Estimates, from a fitted model

# ML-estimated characteristic Debye temperature [kelvins]; ML-estimated thermal conductivity [W/(m K)]; ML-estimated bulk modulus B [GPa]; ML-estimated highest Γ-point phonon frequency [cm^-1]; ML-estimated formation energy [eV per atom]
gold palladium selenide (Au₀.₂₅Pd₀.₇₅Se₂) = 202 3.3 47.3 250 -0.23
La₂Dy₂TlGa₂Ni₂ = 210 5.7 67 200 -0.58
K3Ga14Pt20 = 249 28 155 260 -0.57
SrSiCu2Se4 = 247 0.75 55 420 -0.9
samarium bismuth cobalt phosphide (Sm₀.₉₇Bi₀.₀₃Co₁.₉₁P₂) = 417 17 118 390 -1.0
tantalum palladium phosphide (Ta₅Pd₄P₄) = 300 7.2 209 430 -0.71
YAsPt = 264 9 121 210 -1.3
cadmium tungsten iodide (CdW₂I) = 166 9 57 260 0.13
samarium gallium oxide (SmGaO₃) = 513 6.1 185 680 -3.1
CoTeFeSi (space group F-43m, cubic) = 300 4.1 101 390 -0.21
Li₀.₈₈Nb₃O₀.₉₆N₃.₀₄ = 461 19 232 690 -1.5
GeTl2PbSe4 = 131 0.34 25.1 250 -0.40
Ag₃NbTe₂S₂ = 166 0.78 24.3 380 -0.40
Zr-La-Ni compound ZrLaNi = 196 4.7 63 190 -0.30
Ga1.8Tl0.46S2.54 = 244 1.4 40.3 410 -0.9
Pb-Bi-Pd compound Pb₁.₃₉Bi₀.₆₁Pd = 155 15 71 150 -0.26